Machine-learning estimates, not calculations

4H-SiC, complex formed by aluminum replacing silicon and bismuth replacing carbon by ML-predicted hybrid DFT (HSE06) => binding energy (positive if they attract) (Al_Si(-1) + Bi_C(-1) → Al_Si–Bi_C(-2)) -0.19 eV
GaN, complex formed by niobium replacing gallium and the gallium self-interstitial by ML-predicted hybrid DFT (HSE06) => binding energy (positive if they attract) (Fermi level at the valence band's top) -2 eV
quartz (SiO₂) (space group P3₂21, no. 154), complex formed by interstitial potassium and interstitial potassium by ML-hybrid DFT (HSE06) => binding energy (positive if they attract) (K_i(-1) + K_i(+1) → K_i–K_i(0)) 2.11 eV
c-In₂O₃, complex formed by zinc replacing indium and a vacancy on the indium sublattice by ML-estimated hybrid DFT (HSE06) => binding energy (positive if they attract) (between neutral defects) 1.29 eV
Si, complex formed by interstitial copper and interstitial fluorine by ML-estimated hybrid DFT (HSE06) => binding energy (positive if they attract) (between neutral defects) 1.43 eV
monoclinic ZrO₂ (space group P2₁/c, no. 14), complex formed by interstitial carbon and interstitial chlorine by ML-predicted hybrid DFT (HSE06) => binding energy (positive if they attract) (between neutral defects) 0.84 eV
InGaZnO4 (space group P2/m), Y on In's site next to interstitial N, an ordered alloy by ML-predicted hybrid DFT (HSE06) => binding energy (positive if they attract) (Fermi level at the conduction band's bottom) 0.42 eV
Cu2O (space group Pn-3m), Mo on Cu's site next to Si on Cu's site by ML-estimated hybrid DFT (HSE06) => binding energy (positive if they attract) (between neutral defects) 0.53 eV
Si2N2O (space group Cmc21), S on N's site next to interstitial H by ML-estimated hybrid DFT (HSE06) => binding energy (positive if they attract) (Fermi level at mid-gap) 0.72 eV
alpha-Al2O3 (space group R-3c), Be on Al's site next to Y on Al's site by ML-estimated hybrid DFT (HSE06) => binding energy (positive if they attract) (Be_Al(-1) + Y_Al(0) → Be_Al–Y_Al(-1)) 0.27 eV
C (space group Fd-3m), B on C's site next to interstitial Mn by estimated hybrid DFT (HSE06) => binding energy (positive if they attract) (Fermi level at mid-gap) 2.08 eV
h-BN (space group P63/mmc), Mn on B's site next to Na on B's site by estimated hybrid DFT (HSE06) => binding energy (positive if they attract) (Mn_B(+1) + Na_B(0) → Mn_B–Na_B(+1)) 2.1 eV
monoclinic HfO₂, complex formed by indium replacing hafnium and phosphorus replacing oxygen by ML-predicted hybrid DFT (HSE06) => binding energy (positive if they attract) (In_Hf(-1) + P_O(+7) → In_Hf–P_O(+6)) 2.07 eV
zinc-blende SiGe (space group F-43m), C on Si's site next to interstitial Mn, an ordered alloy by ML-estimated hybrid DFT (HSE06) => binding energy (positive if they attract) (between neutral defects) 0.37 eV
ZnO, complex formed by carbon replacing oxygen and sulfur replacing oxygen by estimated hybrid DFT (HSE06) => binding energy (positive if they attract) (C_O(+1) + S_O(0) → C_O–S_O(+1)) 0.86 eV
ZrSiO₄ (space group I4₁/amd, no. 141), complex formed by germanium replacing silicon and silicon on the oxygen site by estimated hybrid DFT (HSE06) => binding energy (positive if they attract) (Ge_Si(0) + Si_O(+2) → Ge_Si–Si_O(+2)) 1.79 eV